Approximate values from a learned model for possibly hypothetical materials (not simulated directly)

Compound; Symmetry; Theory; Formation energy [eV per atom]
orthorhombic Ca3N2 (calcium nitride); No. 36; ML-DFT (r2SCAN); -0.88